crystal; symmetry; system; method; m_e* [m_e]
lead caproate (C12H22O4Pb); P-1, triclinic; -; ML-r2SCAN+rVV10; 3.2
Cu2Al2Te3S; P1, triclinic; -; ML-r2SCAN meta-GGA; 0.29
SnGeSiS6; P-1, triclinic; -; ML-r2SCAN+rVV10; 0.80
calcium gallium indium oxide Ca2GaInO5; Cmc2_1, orthorhombic; -; ML-r2SCAN meta-GGA; 0.35
stannic selenate (Sn(SeO4)2); P2_1/c, monoclinic; -; ML-r2SCAN meta-GGA; 0.51
KTaH2Cl8; P-1, triclinic; -; ML-r2SCAN+rVV10; 4.9
potassium sodium thallium oxide KNa7Tl8O8; Pmmn, orthorhombic; -; ML-r2SCAN meta-GGA; 0.49
C22H18Se2HgO10; Cm; -; ML-r2SCAN+rVV10; 5.3
Ca2Zn3O5; Immm; -; ML-r2SCAN meta-GGA; 0.32
copper dinitrate (Cu(NO3)2); Pmc2_1, orthorhombic; -; ML-r2SCAN+U+rVV10; 12.0
LiIrSi2O6; C2/c, monoclinic; -; ML-r2SCAN meta-GGA; 2.40
C20Li20N2O8; P-1, triclinic; -; ML-r2SCAN+rVV10; 3.6
Tl6Ti2O6Se; P1, triclinic; -; ML-r2SCAN+rVV10; 0.70
RbBaGa3Se3S3; Pnma, orthorhombic; -; ML-r2SCAN meta-GGA; 0.45
potassium lithium neptunium telluride K2Li2NpTe4; C2/m, monoclinic; -; ML-r2SCAN+rVV10; 5.3
Rb9Cr12Cu5O43; P-1; -; ML-r2SCAN meta-GGA; 18.1
sodium indium oxide Na3InO3; Pnma, orthorhombic; -; ML-r2SCAN meta-GGA; 0.36
Mg8As5H; I-4; -; ML-r2SCAN+rVV10; 0.49
thallium holmium sulfide TlHoS2; R-3m, rhombohedral; -; ML-r2SCAN+rVV10; 0.88
holmium rhenium oxide Ho6ReO12; P4_12_12, tetragonal; -; ML-r2SCAN meta-GGA; 9.9
dicesium telluride (Cs2Te); Fm-3m, cubic; -; ML-r2SCAN+rVV10; 0.34
ZrSe2S; P2_1/m, monoclinic; carriers: electrons; ML-HSE06 with spin-orbit coupling where it matters, over all directions; 0.36
lanthanum palladium sulfide La2PdS5; P2_1, monoclinic; -; ML-r2SCAN+rVV10; 0.92
YAgGe2Te4; R3m, rhombohedral; -; ML-r2SCAN+rVV10; 0.45